ML-r2SCAN with HSE06 band edges predicts that ZrC on GaN(10-10) (remark: this method failed a lab check) has a barrier height ΦBn of 0.79 eV. ML-r2SCAN, quasi-harmonic to first order gives Cu3Bi (space group I-43d) an αV/3 at 300 K (r2SCAN) of 21.9 ppm/K. ML-r2SCAN+rVV10 predicts that the CsNaLaCl5(102) surface (space group C2/c) has a γ_surf of 0.23 J/m2. ML-r2SCAN+rVV10 predicts that glassy Hf15.6La12.8Si7.1O64.5 (remark: a learned potential made the glass) has an E_form of -3.62 eV/atom. ML-r2SCAN+D4 predicts that AgAt2 (space group P63/mmc) has a shear modulus of 5.9 GPa. ML-HSE06+SOC gives the indium arsenide/GaAs0.25Sb0.75 heterojunction, (001) orientation, at the in-plane lattice constant of GaAs (remark: this method failed a lab check) a VBM of InAs relative to GaAs0.25Sb0.75 of -0.55 eV. ML-r2SCAN with HSE06 band edges gives Li(Ba) in BaZr4(PO4)6 (space group R-3) (under the most favorable growth conditions for the defect) (remark: further charges may be stable) an E_form (EF at midgap) of -0.08 eV. ML-r²SCAN gives melt-quenched amorphous iron-zirconium-boron (66 at.% Fe, 13 at.% Zr and 21 at.% B) (remark: a learned potential made the glass) a mass density (ρ) of 7.16 g cm⁻³. ML-r²SCAN gives the La2Pt6P3(112) surface (space group Pmm2) a work function φ of 4.15 eV. ML-r2SCAN+rVV10 gives amorphous Sr55B45 oxide (remark: a learned potential made the glass) an E_form of -3.01 eV/atom. ML-r²SCAN gives the Ba8NiPdAu2(010) surface (space group P2/m) a γ_surf of 0.36 J/m2. ML-r2SCAN+rVV10 predicts that FrCrTe2 (space group R3m) has a bulk modulus B of 36.8 GPa.